Al₁₃Cu₇ (space group Pm, monoclinic) was studied in ML-r2SCAN, where its formation energy equals -0.13 eV per atom. Within ML-vdW-DF-cx, K₂Sb₅S₇ (space group P2/m, monoclinic) is found to have a formation energy of -0.50 eV per atom. CuMn₂Li₃BrO₄F (space group P1̄, triclinic) was studied in ML-r2SCAN, where its formation energy equals -1.97 eV per atom. Within ML-r2SCAN, W₁₀Re₇CoTi₂ (space group P4, tetragonal) is found to have a formation energy of -0.11 eV per atom. Within ML-r2SCAN, Tc6HgSb4O27 (space group Fmmm) is found to have a formation energy of -1.42 eV per atom. W₅Nb₄ (space group C2/m, monoclinic) was studied in ML-r2SCAN, where its formation energy equals -0.03 eV per atom. CdGdFrTe₃ (space group Cmcm, orthorhombic) was studied in ML-r2SCAN+rVV10, where its formation energy equals -1.27 eV per atom. Within ML-r2SCAN+rVV10, Li2HgSnTe2S2 (space group C2) is found to have a formation energy of -0.69 eV per atom. Ge₃W₃C₄N₂ (space group R3̄m, rhombohedral) was studied in ML-r2SCAN, where its formation energy equals -0.03 eV per atom. Within ML-r2SCAN, Sn₂Cu₂Ba (space group Pmma, orthorhombic) is found to have a formation energy of -0.34 eV per atom. GaInY₄La₄As₁₀ (space group P2, monoclinic) was studied in ML-r2SCAN, where its formation energy equals -1.47 eV per atom. Within ML-r2SCAN, La3AuGa3Ge2 (space group P-62m) is found to have a formation energy of -0.76 eV per atom. Within ML-r2SCAN, SmO₂H₂F (space group P2₁/m, monoclinic) is found to have a formation energy of -2.61 eV per atom. Within ML-r2SCAN, Au₄Sr₂Ge₃Si (space group P4̄m2, tetragonal) is found to have a formation energy of -0.50 eV per atom. Fe₆SAs (space group P4/mmm, tetragonal) was studied in ML-r2SCAN, where its formation energy equals -0.05 eV per atom. NiSn(AsO4)2 (space group P21/m) was studied in ML-r2SCAN+U, where its formation energy equals -1.52 eV per atom.